Properties predicted by machine learning:

Calculations on BaCoO2 (Cmmm, no. 65) with ML-r²SCAN+U shifted to the HSE06 gap yield a η_max of an ideal 0.5 μm thick solar cell (direct transitions only) of 2.8 %.
With ML-r²SCAN shifted to the HSE06 gap, we obtain for MnPd3O8 (R-3m) a η_max of an ideal 0.5 μm thick solar cell (direct transitions only) of 5.8 %.
Calculations on GaTaO4 (Cmmm) with ML-r²SCAN shifted to the HSE06 gap yield a η_max of an ideal 0.5 μm thick solar cell (direct transitions only) of 0.0 %.
With ML-r²SCAN shifted to the HSE06 gap, we obtain for LiSr2Co2N3 (R3, no. 146) a η_max of an ideal 0.5 μm thick solar cell (direct transitions only) of 23.9 %.
With ML-r²SCAN+U shifted to the HSE06 gap, we obtain for CrCu(SO4)2 (C2/m, no. 12) a η_max of an ideal 0.5 μm thick solar cell (direct transitions only) of 1.3 %.
Calculations on Cs4Li6Pt5Br30 (Cm, no. 8) with ML-r²SCAN+rVV10 shifted to the HSE06 gap yield a η_max of an ideal 0.5 μm thick solar cell (direct transitions only) of 12.3 %.
With ML-r²SCAN shifted to the HSE06 gap + SOC, we obtain for Sc14Ti7Zn8CdO44 (C2/m, no. 12) a η_max of an ideal 0.5 μm thick solar cell (direct transitions only) of 0.0 %.
Calculations on KLiZnPo2 (I-4m2) with ML-r²SCAN shifted to the HSE06 gap + SOC yield a η_max of an ideal 0.5 μm thick solar cell (direct transitions only) of 25.2 %.
Calculations on LiYMg2Se4 (P2/m) with ML-r²SCAN shifted to the HSE06 gap yield a η_max of an ideal 0.5 μm thick solar cell (direct transitions only) of 3.2 %.
Calculations on Ag2FrKI4 (P2/m, no. 10) with ML-r²SCAN shifted to the HSE06 gap + SOC yield a η_max of an ideal 0.5 μm thick solar cell (direct transitions only) of 1.4 %.
With ML-r²SCAN shifted to the HSE06 gap + SOC, we obtain for bismuth(III) fluoride (BiF3) (P-31m, no. 162) a η_max of an ideal 0.5 μm thick solar cell (direct transitions only) of 0.0 %.
With ML-r²SCAN shifted to the HSE06 gap, we obtain for Sc3Fr7Si4O22 (Amm2, no. 38) a η_max of an ideal 0.5 μm thick solar cell (direct transitions only) of 0.0 %.
Calculations on Na2CaPuO6 (Fm-3m) with ML-r²SCAN shifted to the HSE06 gap + SOC yield a η_max of an ideal 0.5 μm thick solar cell (direct transitions only) of 13.4 %.
With ML-r²SCAN shifted to the HSE06 gap, we obtain for KAgBr2O6 (Pm, no. 6) a η_max of an ideal 0.5 μm thick solar cell (direct transitions only) of 0.0 %.
Calculations on C14H17NO2 (P21, no. 4) with ML-r²SCAN+rVV10 shifted to the HSE06 gap yield a η_max of an ideal 0.5 μm thick solar cell (direct transitions only) of 0.0 %.
With ML-r²SCAN shifted to the HSE06 gap, we obtain for Li3OF (Pm-3m, no. 221) a η_max of an ideal 0.5 μm thick solar cell (direct transitions only) of 0.0 %.